About these data: all values are estimated by a machine-learned model of the named method and are neither calculated nor measured. Some random noise has been added.

Density functional theory with ML-estimated HSE06 puts the association energy (energy released on pairing, with all species neutral) for a defect pair in hafnon, HfSiO4 with the Co_i defect next to vanadium on the Si sublattice at 1.5 eV.
The ML-estimated HSE06 data give the pair binding energy for crystalline InGaZnO4, with Ga and Zn ordered in rows containing Y on the Zn sublattice and a vacancy left by a missing O atom as nearest neighbours (remark: all defects neutral) as about -0.42 eV.
The ML-estimated HSE06 prediction for the association energy (energy released on pairing, with all species neutral) of Sb occupying one Se site and the Cl adatom on neighbouring sites in monolayer WSe2 is 1.5 eV.
The entry for a pair of adjacent defects in zinc-blende GaSb comprising the Si_Sb substitutional defect and Mg on the Ga sublattice records the ML-estimated HSE06 complex binding energy (sum of the two neutral formation energies minus that of the neutral pair) as about 0.4 eV.
For the nearest-neighbour configuration of Cl at a site normally held by O and Pd at a site normally held by La in rhombohedral LaAlO3, we find the ML-estimated HSE06 association energy (energy released on pairing, with all species neutral) to be 2.8 eV.
Note on substitutional Ti on the B site next to Bi occupying one As site in BAs (remark: all defects neutral): defect-defect binding energy with ML-estimated HSE06 is 1.2 eV.
With exchange and correlation described by ML-estimated HSE06, the pair binding energy for a vacant La site adjacent to the H_O substitutional defect in rhombohedral LaAlO3 (remark: all defects neutral) is 1.1 eV.
In the ML-estimated HSE06 description of a defect pair in cubic BN with S at a site normally held by N next to the Au_i defect, the defect-pair binding energy (all species neutral, positive for attraction) is 3.61 eV.
What does ML-estimated HSE06 give for the pair binding energy of one W atom in place of a host B atom as a nearest neighbour of O on the N sublattice in cubic BN (remark: all defects neutral)? 0.8 eV.
Turning to the vanadium interstitial with C occupying one P site as its nearest neighbour in GaP, the ML-estimated HSE06 association energy (energy released on pairing, with all species neutral) amounts to 2.2 eV.
The ML-estimated HSE06 functional places the pair stabilization energy (energy saved by combining two neutral defects into a neutral complex) for one Te atom in place of a host O atom next to an extra H atom between lattice sites in monoclinic HfO2 at 0.0 eV.
